Predictions of a model fitted to DFT for real and hypothetical materials (not calculations)

When amorphous Ge18Se65Te17 is calculated with ML-r2SCAN+rVV10 (remark: a learned potential made the glass), the ΔE_form is -0.1 eV/atom.

When amorphous 73HfO2-27SiO2 (mol%) is calculated with ML-r2SCAN+rVV10 (remark: a learned potential made the glass), the ΔE_form is -3.5 eV/atom.

We ran ML-r2SCAN+rVV10 on amorphous Zr74Ba26 oxide (remark: a learned potential made the glass) and found that its ΔE_form is -3.6 eV/atom.

We ran ML-r2SCAN+rVV10 on amorphous Si85Mg15 oxynitride with 27% N (remark: a learned potential made the glass) and found that its ΔE_form is -2.4 eV/atom.

We ran ML-r2SCAN+rVV10 on amorphous Si0.74Zr0.18Al0.08O1.425N0.356 (remark: a learned potential made the glass) and found that its ΔE_form is -2.6 eV/atom.

When amorphous Cu30B29Zr22La19 oxide is calculated with ML-r2SCAN+rVV10 (remark: a learned potential made the glass), the ΔE_form is -2.8 eV/atom.

We ran ML-r2SCAN+rVV10 on amorphous 49.6La2O3-30.5SiO2-16.8HfO2-3.1Ta2O5 (mol%) (remark: a learned potential made the glass) and found that its ΔE_form is -3.6 eV/atom.

When amorphous Ga15As4S81 is calculated with ML-r2SCAN+rVV10 (remark: a learned potential made the glass), the ΔE_form is -0.2 eV/atom.

When amorphous Ti22Se53Te25 is calculated with ML-r2SCAN+rVV10 (remark: a learned potential made the glass), the ΔE_form is -0.6 eV/atom.

We ran ML-r2SCAN+rVV10 on amorphous Ge10Sb3S38Te49 (remark: a learned potential made the glass) and found that its ΔE_form is 0.0 eV/atom.

We ran ML-r2SCAN meta-GGA on amorphous Al71Ni20N7Cu2 (remark: a learned potential made the glass) and found that its ΔE_form is -0.3 eV/atom.

We ran ML-r2SCAN meta-GGA on amorphous Fe54B36Ta10 (remark: a learned potential made the glass) and found that its ΔE_form is -0.1 eV/atom.